Approximate values: calculated results with some random noise added.

With the approximate r²SCAN functional, the migration barrier (in all three dimensions) for B_i migration in MgO (magnesium monoxide) (triply positive) works out to about 2.14 eV.
The approximate r2SCAN+rVV10 with HSE06 band edges number for the electron barrier of the berlinite-type GaPO4(01−12)/Os(0001) interface is about 2.53 eV.
For the partition energy (inside AlAs less inside GaAs) of magnesium sitting on aluminum or gallium sites where the AlAs layer meets the underlying GaAs(001) (1.56×10¹⁴ per cm²), approximate HSE yields 0.14 eV.
In the approximate r²SCAN description of GaAs on Ge(110) with Te incorporated on Ge sites at the interface (1.46×10¹⁴ per cm²), the segregation energy (from the interior of Ge) is -0.18 eV.
With exchange and correlation described by approximate HSE, the binding energy (positive if they attract) (Fermi level at the conduction band's bottom) for the Pt_Si–Se_Si complex in Si (elemental silicon) is about 1.52 eV.
For O on P's site next to Si on In's site in zinc-blende InP (F-43m), the approximate HSE transition level above valence band (+2/0) is about 0.12 eV.
Q: What is the approximate r²SCAN transition level above valence band (-1/-2) for the Nb_Hf–Y_Hf complex in monoclinic hafnium(IV) oxide? A: about 4.28 eV.
Result for cubic Mg2Sn(111) on hexagonal LaSeF(0001), approximate r2SCAN+rVV10 level, work of separation: about 0.47 J/m².
We report the approximate r2SCAN (Ansatz, on a learned potential's structure, mesh ang: 32) segregation energy per defect for a Σ5(310) Mo grain boundary with C at interstitial sites 1 and 2 (2-fold supercell) as -1.7 eV.
The approximate HSE06 + spin-orbit coupling data give the electron barrier from the first layer into the second for the junction between In0.1875Al0.8125Sb and Al0.9375Ga0.0625Sb on a (001) GaSb substrate as 0.0 eV.
The table lists the approximate HSE segregation energy (from the interior of Ge) for Cl as an interstitial at the interface of Ge on Si(111) (1.95×10¹⁴ per cm²) (remark: another sort of site lies lower) as -0.05 eV.
